1. amorphous Si0.7Lu0.3O1.85: ML-r2SCAN+rVV10 (remark: a learned potential made the glass) E 76 GPa
2. Mn4Ni2C3 (P-3m1): ML-r²SCAN K0 186 GPa
3. Cd2FrAs2IO10 (P-1): ML-r²SCAN K0 46.4 GPa
4. NiTi gate on HfSiO4: ML-r²SCAN (remark: a learned potential made the glass) work of separation W_sep without relaxation 2.32 J/m^2
5. Mo4Ta(01-12) surface (R-3m): ML-r²SCAN E_vac − EF 4.00 eV
6. 1L PdS2/RuAl(110): ML-r2SCAN+rVV10 with HSE06 band edges (remark: this method failed a lab check) n-type barrier height 0.83 eV
7. amorphous Te0.86Si0.14O2: ML-r2SCAN+rVV10 (remark: a learned potential made the glass) E 47.2 GPa
8. SnAl4O7 (Pmn21), Cu interstitial: an ML model of the study of a defect (r2SCAN, against HSE06's band edges) (remark: further charges may be stable) E_f(defect) at EF = (EV + EC)/2 for the most favorable chemical potentials 1.42 eV
9. Co5Ta4Sb5 (I-4), Ni substituting for Co: an ML model of the study of a defect (r2SCAN, against HSE06's band edges) (remark: further charges may be stable) E_f(defect) at EF = (EV + EC)/2 for the most favorable chemical potentials 0.35 eV
10. SrB2F8(110) surface (C2/m), from the bulk band edges: ML-r²SCAN E_vac − E_VBM 10.19 eV
11. CrSrO3 (Pm-3m): ML-r2SCAN, quasi-harmonic to first order r2SCAN-calculated average linear thermal expansivity at T = 300 K 11.2 10⁻⁶/K
12. VAl4Sb2As3 (R-3m): ML-r²SCAN bulk resistivity at room temperature 60 uOhm cm
13. GaAs0.5Sb0.5/AlAs0.875P0.125 heterostructure, strained to AlAs (110): ML-HSE06 + SOC (remark: this method failed a lab check) valence band step from the second layer to the first layer 1.32 eV
14. cubic SiGe(110)/cubic BaSnO3(100) heterojunction: ML-r2SCAN+rVV10 with HSE06 band edges valence band step from the substrate to the film 2.85 eV
15. amorphous As59Se41: ML-r2SCAN+rVV10 (remark: a learned potential made the glass) gravimetric density 4.50 g cm⁻³
16. Ag6Ge3Pt2Au4 (P4mm), (111) surface: ML-r²SCAN Ead of N using r²SCAN 1.25 eV
17. Cd3O2P4 (Cm): ML-r2SCAN+rVV10 shear modulus μ 22.4 GPa
18. Sr0.5Ca0.5SnO3/KTaO3 heterostructure, strained to LaGaO3 (001): an ML model of a dielectric-dependent hybrid + SOC (remark: this method failed a lab check) valence band step from the second layer to the first layer -0.40 eV
19. W2Zn(001) surface (Cmcm): ML-r²SCAN E_vac − EF 4.75 eV
20. Nb3Si2(103) surface (I-42m): ML-r²SCAN surface energy γ 2.35 J/m^2
21. FeCr5ErSi4 (C2221): ML-GGA-PBEsol (remark: 4f levels left out) estimated band gap Eg 0.00 eV
22. Pb7Al3Ta3Hf3O26(11-20) surface (Fm-3m): ML-r²SCAN E_vac − E_VBM 5.69 eV
23. VAcSe4 (P21/c), I substituting for Se: an ML model of the study of a defect (r2SCAN, against HSE06's band edges) (remark: further charges may be stable) E_f(defect) at EF = (EV + EC)/2 for the most favorable chemical potentials 1.29 eV
24. Os(0001) coating on ZnF2(100): ML-r2SCAN+rVV10 with HSE06 band edges n-type barrier height 2.23 eV
25. Au2In3Sc2 (C2/m): ML-r²SCAN shear modulus μ 35.9 GPa
26. MnNaGe2O6 (C2/c), Ge-site vacancy: ML-r2SCAN with HSE06 band edges (remark: further charges may be stable) acceptor level (0/-) above Ev 1.42 eV
27. In0.8125Ga0.1875As/MgSe on GaSb(001): ML-HSE06 + SOC (remark: this method failed a lab check) valence band step from the second layer to the first layer 1.69 eV
28. film of cubic YIr2(110) on cubic Cu3TaSe4(110): ML-r2SCAN+rVV10 with HSE06 band edges (remark: this method failed a lab check) n-type barrier height 1.04 eV
29. film of orthorhombic Cu2SnTe3(010) on tetragonal MgF2(100): ML-r2SCAN+rVV10 with HSE06 band edges (remark: this method failed a lab check) n-type barrier height 2.90 eV
30. β-Al1.25In0.5Ga0.25O3/β-Al1.5In0.5O3 heterostructure, strained to β-Al0.75Ga1.25O3 (−201): an ML model of a dielectric-dependent hybrid + SOC (remark: this method failed a lab check) conduction band step from the first layer to the second layer 0.39 eV
31. MnP2O(110) surface (P1): ML-r2SCAN+rVV10 surface energy γ 0.57 J/m^2
32. Pd3Co gate on SiO2: ML-r²SCAN (remark: a learned potential made the glass) work of separation W_sep without relaxation 0.48 J/m^2